Values estimated by a neural network

We ran ML-G0W0 with spin-orbit coupling on Zn5Ga10Se12Te8 in I-42m and found that its estimated band-gap energy is 1.9 eV.
We ran ML-r2SCAN on the C₁₄H₈O₄ (010) surface in P2₁/c (from the bulk band edges) and found that its IP is 5.5 eV.
When the HfC(001)–Fe(110) interface is calculated with ML-r2SCAN+rVV10 (remark: this method failed a lab check), the ideal work of separation (W_sep) is 3.2 J m-2.
We ran ML-r2SCAN on Sc₂Hf₄Ta₃ in R3̄m and found that its bulk modulus is 106 GPa.
We ran ML-r2SCAN+rVV10 on glassy Si₂₃Al₉.₁Zr₄.₄O₅₄N₉.₅ (remark: a learned potential made the glass) and found that its mass density (ρ) is 2.9 g/cm³.
When AgHg2InS4 in I-42m is calculated with ML-HSE06, the ε_inf is 7.1.
We ran ML-r2SCAN on Mo alloyed with H (T = 850 K) and found that its grain boundary segregation free energy is -0.8 eV.
When Sr8Bi5I in I-4 is calculated with ML-r2SCAN, the r2SCAN electronic dielectric constant is 9.
We ran ML-r2SCAN+rVV10 on a TaS₂ contact to 1L-MoSi₂N₄ and found that its work per unit area to rigidly separate the interface is 0.3 J m-2.
When the BaIn₄Se₇ (010) surface in Pc is calculated with ML-r2SCAN, the IP is 5.7 eV.
We ran ML-r2SCAN on RhZr on Al₂O₃, with 7 O/nm² at the interface (remark: a learned potential made the glass; this method failed a lab check) and found that its gate electrode EWF is 4.2 eV.
We ran ML-r2SCAN on Na₂Li₂HfThN₄ in Ibam and found that its estimated band-gap energy is 2.2 eV.
We ran ML-r2SCAN with HSE06's shift on glassy As-Ge-Te-S (33 at.% Ge, 13 at.% Te and 13 at.% S, balance As) (remark: a learned potential made the glass; this method failed a lab check) and found that its estimated band gap energy by the Tauc method is 0.6 eV.
When Sr2NiAsO6 in Fm-3m is calculated with ML-HSE06, the estimated band-gap energy is 0.0 eV.
When the BaAg₄Hg (202̄1) surface in P6/mmm is calculated with ML-PBEsol, the surface formation energy is 0.7 J m-2.
We ran ML-r2SCAN+rVV10 on glassy N-Ta-O (26 at.% Ta and 9 at.% O, balance N, mass density 2.878 g cm⁻³) (remark: a learned potential made the glass) and found that its Young's modulus is 231 GPa.
When amorphous Si66Ti34 oxide is calculated with an ML model of a learned potential, the mass density (ρ) is 2.6 g/cm³.
We ran ML-r2SCAN on DyCu₂Ga₃ in P6/mmm (remark: 4f levels left out) and found that its estimated band-gap energy is 0.0 eV.
When Pd₅Sc₂SiC₂ in P4/mbm is calculated with ML-r2SCAN, the E_form is -0.6 eV per atom.
When a silicon-site vacancy (V_Si) in SrSiP₂ in I4̄2d is calculated with ML-r2SCAN with HSE06 band edges (remark: further charges may be stable), the acceptor ionization energy (0/-) is 1.3 eV.
We ran ML-r2SCAN on Pr₃YBr₄F₈ in P1̄ and found that its E_form is -3.7 eV per atom.
When Ti2NbAu2S4 in Cmcm is calculated with ML-vdW-DF3-opt2, the E_form is -1.0 eV per atom.
When a-Si0.73B0.15Al0.12O0.75N0.75 is calculated with ML-r2SCAN+rVV10 (remark: a learned potential made the glass), the Young's modulus is 151 GPa.
We ran ML-r2SCAN+rVV10 with HSE06 band edges on Fm-3m Rh(111) on Pca21 CoAsS(010) (remark: this method failed a lab check) and found that its Schottky barrier Φn is 0.7 eV.